Surrogate-model predictions

According to ML-predicted r2SCAN+rVV10, Pm-3m Ni3Si(110) on P-62m Pd2Si(10-10) has an ideal work of separation of 4.16 J/m².
According to ML-predicted r2SCAN+rVV10, Au(100) grown on PtSi(011) has an ideal work of separation of 2.45 J/m².
According to ML-predicted r2SCAN+rVV10, ZrRu(110) grown on RuAl(100) has an ideal work of separation of 4.92 J/m².
At the ML-predicted r2SCAN+rVV10 level, NbIr(100) grown on MoO3(100) (remark: this method failed a lab check: work of separation) shows an ideal work of separation of 3.43 J/m².
At the ML-predicted r2SCAN+rVV10 level, Fm-3m ErSb(100) on Fm-3m GdSb(100) shows an ideal work of separation of 1.56 J/m².
According to ML-predicted r2SCAN+rVV10, Fm-3m YSe(100) on P42/nmc ZrO2(001) (remark: this method failed a lab check: work of separation) has an ideal work of separation of 1.06 J/m².
At the ML-predicted r2SCAN+rVV10 level, Nb(110) deposited on Ta-terminated Ta2N(0001) (ε-Fe2N type) (remark: this method has passed no lab check, and failed one on pairs that react) shows an ideal work of separation of 5.5 J/m².
According to ML-predicted r2SCAN+rVV10, monoclinic MoO2(100) grown on La4Ti3O12(0001) (remark: this method failed a lab check: work of separation) has an ideal work of separation of 1.16 J/m².
At the ML-predicted r2SCAN+rVV10 level, Ag3Sn(021) grown on Mo2N(101) shows an ideal work of separation of 3.32 J/m².
According to ML-predicted r2SCAN+rVV10, Ti3Ge(110) grown on cubic CdS(110) (remark: this method failed a lab check: work of separation) has an ideal work of separation of 1.84 J/m².
According to ML-predicted r2SCAN+rVV10, Lu(10-10) grown on Cu(111) has an ideal work of separation of 3.34 J/m².
At the ML-predicted r2SCAN+rVV10 level, Dy(0001) grown on Sb(0001) shows an ideal work of separation of 1.52 J/m².
According to ML-predicted r2SCAN+rVV10, P63/mmc Be(10-10) on P2/c YTaO4(11-1) (remark: this method failed a lab check: work of separation) has an ideal work of separation of 1.31 J/m².
At the ML-predicted r2SCAN+rVV10 level, Ni2In3(0001) grown on NbRh3(100) shows an ideal work of separation of 3.15 J/m².
According to ML-predicted r2SCAN+rVV10, Cu(110) grown on LuN(100) (remark: this method failed a lab check: work of separation) has an ideal work of separation of 1.66 J/m².
According to ML-predicted r2SCAN+rVV10, Li(100) grown on ZrB2(11-20) has an ideal work of separation of 2.35 J/m².
At the ML-predicted r2SCAN+rVV10 level, YbPd(111) grown on MoN(10-10) shows an ideal work of separation of 2.71 J/m².
At the ML-predicted r2SCAN+rVV10 level, BaHBr(001) grown on LiF(100) shows an ideal work of separation of 0.2 J/m².
At the ML-predicted r2SCAN+rVV10 level, RuO2(100) grown on Ni2Si(001) shows an ideal work of separation of 2.82 J/m².
At the ML-predicted r2SCAN+rVV10 level, Pd(111) grown on YbPd(110) shows an ideal work of separation of 3.44 J/m².
According to ML-predicted r2SCAN+rVV10, TiS2(0001) grown on K2MgH4(001) has an ideal work of separation of 0.39 J/m².
At the ML-predicted r2SCAN+rVV10 level, Be(0001) deposited on HfO2(101) (tetragonal zirconia structure) (remark: this method failed a lab check: a work of adhesion's change between two substrates) shows an ideal work of separation of 1.19 J/m².
According to ML-predicted r2SCAN+rVV10, TiIr3(110) grown on Hf5Ge3(10-10) has an ideal work of separation of 5.71 J/m².
According to ML-predicted r2SCAN+rVV10, P-3m1 SiTe2(10-10) on P4/mmm NbRu(111) has an ideal work of separation of 3.06 J/m².
According to ML-predicted r2SCAN+rVV10, ScB2(0001) grown on LuS(100) has an ideal work of separation of 3.63 J/m².
According to ML-predicted r2SCAN+rVV10, NdGa2(0001) grown on hexagonal CdSe(10-10) (remark: this method failed a lab check: work of separation) has an ideal work of separation of 1.7 J/m².
According to ML-predicted r2SCAN+rVV10, P3121 BiPO4(10-10) on P42/nmc HfO2(101) has an ideal work of separation of 1.35 J/m².
At the ML-predicted r2SCAN+rVV10 level, AgCoO2(10-10) grown on AgAlSe2(101) shows an ideal work of separation of 1.22 J/m².
According to ML-predicted r2SCAN+rVV10, TbMg(100) grown on NiSb(10-10) has an ideal work of separation of 2.77 J/m².
According to ML-predicted r2SCAN+rVV10, P63/mmc Tm(10-10) on Im-3m W(100) has an ideal work of separation of 3.91 J/m².
At the ML-predicted r2SCAN+rVV10 level, TaSi2(0001) grown on ZrIr3(111) shows an ideal work of separation of 5.34 J/m².
At the ML-predicted r2SCAN+rVV10 level, ScGe2(010) grown on CsAgO(110) (remark: this method failed a lab check: work of separation) shows an ideal work of separation of 1.17 J/m².